Estimated by a model fitted to DFT

P63/mmc Ti(0001) on Fm-3m Co2FeAl(110) / ML-r2SCAN+rVV10 / work of separation: 4.88 J/m2
WP2(111) on VNi3(112) / ML-r2SCAN+rVV10 / work of separation: 3.75 J/m2
ZnAl2Se4(001) on AgCl(100) / ML-r2SCAN+rVV10 / work of separation: 1.02 J/m2
NiS(11-20) on GdTaO4(001) / ML-r2SCAN+rVV10 (remark: this method failed a lab check: work of separation) / work of separation: 0.6 J/m2
ZrGe2(021) on Pt(110) / ML-r2SCAN+rVV10 / work of separation: 4.1 J/m2
V3S(110) on MoB(001) / ML-r2SCAN+rVV10 / work of separation: 4.15 J/m2
TiN(100) on MgSiAs2(101) / ML-r2SCAN+rVV10 (remark: this method failed a lab check: work of separation) / work of separation: 0.99 J/m2
body-centered cubic W(111) on β-Co(111) / ML-r2SCAN+rVV10 / work of separation: 5.03 J/m2
Fm-3m CsF(100) on F-43m YPtSb(100) / ML-r2SCAN+rVV10 / work of separation: 0.59 J/m2
TaRuSb(110) on BP(110) / ML-r2SCAN+rVV10 / work of separation: 2.75 J/m2
rhombohedral CuAlO2(01-12) on RbTbS2(0001) / ML-r2SCAN+rVV10 / work of separation: 0.25 J/m2
Pn-3m Cu2O(110) on P42/mmc PtS(100) / ML-r2SCAN+rVV10 / work of separation: 1.81 J/m2
YPd3(110) on Be(0001) / ML-r2SCAN+rVV10 / work of separation: 3.66 J/m2
RuAl2(001) on CdAs2(100) / ML-r2SCAN+rVV10 / work of separation: 1.74 J/m2
Mo2N(001) on YZn(100) / ML-r2SCAN+rVV10 / work of separation: 2.92 J/m2
I4/mmm Pt2Si(101) on Fm-3m Rb2O(111) / ML-r2SCAN+rVV10 (remark: this method failed a lab check: work of separation) / work of separation: 0.74 J/m2